Surrogate-model predictions for known or invented materials (not calculations)

Q: What does ML-r2SCAN + spin-orbit coupling give for CsAsO3 [R-3]?
A: The spin-splitting coefficient α_VB is 0.0000 eV Å.

Task: estimate the ML-r2SCAN + spin-orbit coupling result for LiMnScS3 [P21/m, No. 11].
Answer: spin-splitting coefficient α_VB 0.0000 eV Å

Q: What does ML-r2SCAN + spin-orbit coupling give for BaZn15S16 [Pm]?
A: The spin-splitting coefficient α_VB is 0.0660 eV Å.

Task: estimate the ML-r2SCAN + spin-orbit coupling result for C12H11NO2S [R-3m].
Answer: spin-splitting coefficient α_VB 0.0000 eV Å

Task: estimate the ML-r2SCAN + spin-orbit coupling result for SrHf7O15 [P-1].
Answer: spin-splitting coefficient α_VB 0.0000 eV Å

Task: estimate the ML-r2SCAN + spin-orbit coupling result for MnF4 [C2/m, No. 12].
Answer: spin-splitting coefficient α_VB 0.0000 eV Å

Q: What does ML-r2SCAN + spin-orbit coupling give for Ba3TaP3O [P6322, No. 182]?
A: The spin-splitting coefficient α_VB is 0.0961 eV Å.

Q: What does ML-r2SCAN + spin-orbit coupling give for LiP3 [P-3m1, No. 164]?
A: The spin-splitting coefficient α_VB is 0.0000 eV Å.

Q: What does ML-r2SCAN + spin-orbit coupling give for C5H5CdCl3N4 [P21/c, No. 14]?
A: The spin-splitting coefficient α_VB is 0.0000 eV Å.

Q: What does ML-r2SCAN + spin-orbit coupling give for Ba2AsBO6 [Fm-3m]?
A: The spin-splitting coefficient α_VB is 0.0000 eV Å.

Task: estimate the ML-r2SCAN + spin-orbit coupling result for RbSrZn3I4Cl5 [P21, No. 4].
Answer: spin-splitting coefficient α_VB 0.1119 eV Å

Task: estimate the ML-r2SCAN + spin-orbit coupling result for PrO(NO3) [Aem2, No. 39].
Answer: spin-splitting coefficient α_VB 0.0672 eV Å

Task: estimate the ML-r2SCAN + spin-orbit coupling result for C18H26N2Se2Sn [C2, No. 5].
Answer: spin-splitting coefficient α_VB 0.1131 eV Å

Q: What does ML-r2SCAN + spin-orbit coupling give for Cd4ZnTe5 [I-4, No. 82]?
A: The spin-splitting coefficient α_VB is 0.0828 eV Å.

Q: What does ML-r2SCAN + spin-orbit coupling give for Ca16Ac7GeBi7O46 [P21/c, No. 14]?
A: The spin-splitting coefficient α_VB is 0.0000 eV Å.

Q: What does ML-r2SCAN + spin-orbit coupling give for C19H13N [C2/c, No. 15]?
A: The spin-splitting coefficient α_VB is 0.0000 eV Å.